Surrogate-model predictions

compound  functional  remark  result
Fm-3m ZrC(100) on I4/mcm TiSb2(101)  ML-r2SCAN+rVV10  -  work of separation per unit area 1.78 J m⁻²
iron(110) bonded to rock salt-structured strontium oxide (001)  ML-r2SCAN+rVV10  this method failed a lab check: a work of adhesion's change between two substrates  interface separation energy 1.15 J m⁻²
zirconium(0001) bonded to W5Si3-structured pentatungsten trisilicide (101)  ML-r2SCAN+rVV10  this method has passed no lab check, and failed one on pairs that react  interface separation energy 4.46 J m⁻²
Fm$\bar{3}$m barium telluride (100) on top of P4$_2$/nmc zirconia(100)  ML-r2SCAN+rVV10  -  work of separation per unit area 0.55 J m⁻²
R$\bar{3}$c gallium oxide (10$\bar{1}$1) on top of Pna2$_1$ beryllium silicon nitride (010)  ML-r2SCAN+rVV10  -  work of separation per unit area 2.34 J m⁻²
Fd-3m MgAl2O4(111) on I41/amd LuPO4(110)  ML-r2SCAN+rVV10  -  work of separation per unit area 1.73 J m⁻²
I4/mcm cobalt distannide (100) on top of C2/m cobalt monogermanide (001)  ML-r2SCAN+rVV10  -  work of separation per unit area 2.36 J m⁻²
P$\bar{3}$m1 titanium ditelluride (0001) on top of C2/m cobalt monogermanide (100)  ML-r2SCAN+rVV10  -  work of separation per unit area 0.82 J m⁻²
Cmcm NiB(010) on I-42d CdSnP2(100)  ML-r2SCAN+rVV10  this method failed a lab check: work of separation  work of separation per unit area 1.55 J m⁻²
P6$_3$/m Nb$_3$S$_4$(10$\bar{1}$0) on top of P$\bar{3}$1m cadmium metaarsenate (10$\bar{1}$2)  ML-r2SCAN+rVV10  this method failed a lab check: work of separation  work of separation per unit area 1.79 J m⁻²
I4$_1$/amd dimolybdenum nitride (001) on top of Pm$\bar{3}$m LuMg(100)  ML-r2SCAN+rVV10  -  work of separation per unit area 2.88 J m⁻²
Cmcm SrSn(111) on top of I4/mmm zirconium trialuminide (001)  ML-r2SCAN+rVV10  -  work of separation per unit area 1.41 J m⁻²
Cmc2$_1$ molybdenum diphosphide (010) on top of Ibam Ba$_2$ZnAs$_2$(110)  ML-r2SCAN+rVV10  this method failed a lab check: work of separation  work of separation per unit area 0.83 J m⁻²
Ibam Ti$_6$Ge$_5$(011) on top of Pm$\bar{3}$m scandium trialuminide (110)  ML-r2SCAN+rVV10  -  work of separation per unit area 2.72 J m⁻²
Fm$\bar{3}$m dirhodium phosphide (110) on top of Pm$\bar{3}$m Ti$_3$InN(100)  ML-r2SCAN+rVV10  -  work of separation per unit area 3.39 J m⁻²
copper(111) bonded to BaO-terminated cubic perovskite-structured barium titanate (001)  ML-r2SCAN+rVV10  this method failed a lab check: a work of adhesion's change between two substrates  interface separation energy 0.71 J m⁻²
Pnnm chromium tetraboride (100) on top of Pnma calcium orthogermanate (010)  ML-r2SCAN+rVV10  this method failed a lab check: work of separation  work of separation per unit area 1.94 J m⁻²
potassium(110) bonded to rutile-structured osmium dioxide (110)  ML-r2SCAN+rVV10  this method has passed no lab check, and failed one on pairs that react  interface separation energy 1.42 J m⁻²
Fm$\bar{3}$m platinum(100) on top of Pm$\bar{3}$m BaMoO$_3$(111)  ML-r2SCAN+rVV10  -  work of separation per unit area 4.13 J m⁻²
P6$_3$/mmc beryllium(0001) on top of Pm$\bar{3}$n V$_3$Sb(100)  ML-r2SCAN+rVV10  -  work of separation per unit area 2.97 J m⁻²
Pm$\bar{3}$m YbHg(111) on top of F$\bar{4}$3m cadmium selenide (100)  ML-r2SCAN+rVV10  this method failed a lab check: work of separation  work of separation per unit area 1.79 J m⁻²
silver(111) bonded to carbon(001) (diamond type)  ML-r2SCAN+rVV10  this method failed its lab check  interface separation energy 1.9 J m⁻²
Fm-3m Ag(100) on Imma BaAg2(011)  ML-r2SCAN+rVV10  -  work of separation per unit area 1.49 J m⁻²
Pm$\bar{3}$m NdZn(110) on top of P$\bar{6}$m2 molybdenum monocarbide (10$\bar{1}$0)  ML-r2SCAN+rVV10  -  work of separation per unit area 3.47 J m⁻²